Ba3ZnGa3Ag12Pd9 (Amm2) by ML-r²SCAN => reflectivity for light of wavelength 650 nm 63 %
Sr3Fe9Co11Ni6Sn3 (Cm) by ML-r²SCAN => reflectivity for light of wavelength 650 nm 58 %
As2CdRbTi (Pbcm, #57) by ML-r²SCAN => reflectivity for light of wavelength 650 nm 31 %
AgGeYb (P-62m, #189) by ML-r²SCAN => reflectivity for light of wavelength 650 nm 40 %
GaAu (Pm-3m) by ML-r²SCAN => reflectivity for light of wavelength 650 nm 81 %
Al3Cu11Ni10Pd3 (I4mm, #107) by ML-r²SCAN => reflectivity for light of wavelength 650 nm 65 %
La3Zn2Si2N3 (I4/mmm) by ML-r²SCAN => reflectivity for light of wavelength 650 nm 33 %
ordered CuTe0.5S0.5 (I-42d, #122) by ML-r²SCAN => reflectivity for light of wavelength 650 nm 85 %
ScTiIrRh (P4mm) by ML-r²SCAN => reflectivity for light of wavelength 650 nm 50 %
In2MgSrZn2 (R3m, #160) by ML-r²SCAN => reflectivity for light of wavelength 650 nm 61 %
CoHfPt2Se8 (I4/m, #87) by ML-r²SCAN => reflectivity for light of wavelength 650 nm 43 %
Co3Rh3Sc2Ta2Ti2 (P63/mmc, #194) by ML-r²SCAN => reflectivity for light of wavelength 650 nm 56 %
Ga2MgNi (Cmcm, #63) by ML-r²SCAN => reflectivity for light of wavelength 650 nm 59 %
Ge4PtSi (I41/amd, #141) by ML-r²SCAN => reflectivity for light of wavelength 650 nm 59 %
TaRh5In4 (P4/mmm) by ML-r²SCAN => reflectivity for light of wavelength 650 nm 53 %
In5Nb4 (Amm2, #38) by ML-r²SCAN => reflectivity for light of wavelength 650 nm 52 %